The following values are all machine-learning estimates of the named functional's results, rather than calculations or measurements. Some random noise has been added.

The estimated r2SCAN work of separation (relaxed separated slabs minus the joined interface, per unit area, with the impurity on its preferred side) for the Pt3Sn(111)/CaF2(111) (fluorite structure) stack with Cl at 13.5 atoms per nm² between the layers (remark: not checked against measurements) is about 0.1 J/m2.
In estimated HSE06, the defect-pair binding energy (all species neutral, positive for attraction) associated with the Pt adatom next to a single Sc atom replacing Te in monolayer MoTe2 is about 2.4 eV.
Estimated r2SCAN puts the segregation energy (final minus initial energy as the dopant leaves the semiconductor interior for the best interface site) for an interface between AuCu and SiGe(110) containing the Ga-on-Si substitution (remark: an idealized interface) at -0.58 eV.
Going by estimated HSE06, the pair dissociation energy (energy needed to split the neutral pair into isolated neutral defects) for a complex of F on the O sublattice and Te substituting for O at nearest-neighbour separation in SiO2 should be 0.02 eV.
[estimated r2SCAN+rVV10] The interfacial work of separation (both surfaces relaxed, impurity retained by the one that binds it more strongly) for the Cu(001)/N-ended tungsten carbide-type TaN(0001) boundary decorated with F at a dose of 2.9e14 cm^-2 (remark: this method has passed no lab check, and failed one on pairs that react) is 2.22 J/m².
In the estimated r2SCAN description of an interface holding C at a dose of 4.8e14 cm^-2 between Mo(110) and Mo-ended SrMoO3(001) (cubic perovskite structure) (remark: not checked against measurements), the work of separation is 1.9 J/m².
As for Te substituting for Ge at the boundary between Ge(001) and a film of Cr (bcc) (remark: an idealized interface), the solute segregation energy (energy with the dopant at its preferred interface site less that with it in the semiconductor) with estimated r2SCAN comes out at -2.7 eV.
Here the defect-pair binding energy for Na at an interstitial site and substitutional Ta side by side in Si (remark: all defects neutral) is given by estimated HSE06 as 1.6 eV.
The estimated r2SCAN result for the interface segregation energy (referenced to the dopant inside the semiconductor, negative if the best interface site attracts it) of Pt2Ge on Si(111) with an interstitial Mn atom at the interface (remark: an idealized interface) is -1.63 eV.
The table lists the estimated r2SCAN interface segregation energy for Sn on the Si sublattice in the interfacial region of Sr (fcc)/Si(111) (remark: an idealized interface) as about -0.8 eV.
The estimated HSE06 number for the pair binding strength (energy by which the neutral pair lies below its separate neutral constituents) of SiGe, ordered as zinc blende (the real alloy is random) containing Br substituting for Si and Sb substituting for Si as nearest neighbours is about 0.9 eV.
System: an interstitial Nb atom placed at the Zr5Si3-on-Si(111) interface (remark: an idealized interface); functional: estimated r2SCAN; segregation energy (final minus initial energy as the dopant leaves the semiconductor interior for the best interface site): -2.5 eV.
In the case of the Se-on-O substitution directly beside a single Y atom replacing Si in SiO2, the pair binding energy (energy of the isolated neutral defects minus that of the neutral pair) from estimated HSE06 is about 1.4 eV.
Question: For a defect pair in zinc-blende InP with an interstitial Fe atom next to Al on the In sublattice (remark: all defects neutral), what is the pair binding energy in estimated HSE06? Answer: 0.6 eV.
